Learned estimates of DFT results for materials that may not exist

Task: estimate the ML-r²SCAN result for Li6Te2O9 (R-3, No. 148).
Answer: distance to the next valence band 0.004 eV